README: all listed values are machine-learned estimates of what the stated method would give and should not be cited as calculations or measurements. Some random noise has been added.

Evaluating the best-site segregation energy (interface minus semiconductor interior) for P on the Ge sublattice at the interface of a-PrYO<sub>3</sub> on Ge (100) (remark: an idealized interface; a learned potential made the glass) with estimated r2SCAN gives -1.1 eV.
As for one Fe atom in an interstitial position located at the Si (110)/HfGe (FeB type) boundary (remark: an idealized interface), the segregation energy (best interface site versus semiconductor bulk, negative values favour pile-up) with estimated r2SCAN comes out at -2.93 eV.
Evaluating the interfacial dopant segregation energy for an interstitial Ni atom where Ti<sub>2</sub>Ga<sub>3</sub> (relaxed from COD 1522704) meets Si (111) (remark: an idealized interface) with estimated r2SCAN gives -1.18 eV.
The short answer is that the estimated r2SCAN interfacial segregation energy (energy at the preferred interface site, taking the semiconductor interior as zero) for an extra Na atom between lattice sites at the interface of PdSn (relaxed from COD 9008938) on Si (111) (remark: an idealized interface) is -2.1 eV.
Checked the estimated r2SCAN interface segregation energy (referenced to the dopant inside the semiconductor, negative if the best interface site attracts it) for Sn occupying one Si site sitting between the Ru film and the Si (110) surface (remark: an idealized interface) and got -0.64 eV.
Checked the estimated r2SCAN interfacial segregation energy for Ti<sub>5</sub>Si<sub>3</sub> on Ge (100) with the Sc_i defect at the interface (remark: an idealized interface) and got -2.2 eV.
The predicted dopant segregation energy (best interface site relative to the semiconductor interior, negative if the interface is preferred) for interstitial Nb at the boundary between Si (100) and a film of YIr (remark: an idealized interface), using estimated r2SCAN, is -1.74 eV.
Within the estimated r2SCAN approximation, the dopant segregation energy (best interface site relative to the semiconductor interior, negative if the interface is preferred) for Ga substituting for Si at the interface of SiGe (100) with an overlayer of Lu (remark: an idealized interface) takes the value -0.3 eV.
